Machine-learning estimates, not calculations

* molybdenum phosphide (10-11)/LaAsTe(101): ML-estimated r2SCAN+rVV10 (remark: this method failed a lab check: work of separation) ideal work of separation (W_sep) 1.39 J/m²
* molybdenum digermanide (001)/rhombohedral germanium telluride (11-20): ML-estimated r2SCAN+rVV10 (remark: this method failed a lab check: work of separation) ideal work of separation (W_sep) 1.86 J/m²